BaMg7Se2O6 (P3, No. 143); ML-r2SCAN+rVV10 and r2SCAN; maximum effective transverse piezoelectric stress constant of a clamped thin film 0.87 C m⁻²
ThAlPOs2 (P-6m2, No. 187); ML-r2SCAN+rVV10; d ln M/d ln V 4.26
SrAl2S4 (strontium aluminum sulfide) (Cccm, No. 66); ML-r2SCAN+rVV10; universal anisotropy factor AU 0.71
Ca4Ti3Pb4 (R3); ML-DFT (r2SCAN); density of electronic states at εF 0.196 per eV per atom
K2RaTa2Si2O11 (I-4, No. 82); ML-DFT (r2SCAN); frequency of the highest longitudinal optical (LO) mode at the Γ point 1077 cm⁻¹
U4Mn3Ga3C9 (uranium manganese gallium carbide) (P-1, No. 2); ML-DFT (r2SCAN); lowest plasma frequency ωp 0.84 eV
La-Al-In-Ru compound La5Al5In3Ru6 (Amm2, No. 38); ML-DFT (r2SCAN); worst-axis resistivity scaling figure of merit ρ0 × λ 43.7 ×10⁻¹⁶ Ω m²
SrSc3C3 (R-3c); ML-DFT (r2SCAN); ρ_calc 3.63 g cm⁻³
Li-Co-Ni compound LiCo2Ni5 (P6/mmm, No. 191); ML-DFT (r2SCAN); Im ε_inter at ħω = 0.5 eV 79
MnCu2 (C2/m), (31-1) surface; ML-DFT (r2SCAN); scalar surface stress ½ Tr f (positive if tensile) 1.72 N/m
In4Se3Tl (P63mc); ML-r2SCAN+rVV10; lattice vibrational free energy at 1000 K -551 meV atom⁻¹
Ti5AsZn4 (P4/mmm, No. 123); ML-DFT (r2SCAN); lightness (L*) 76.6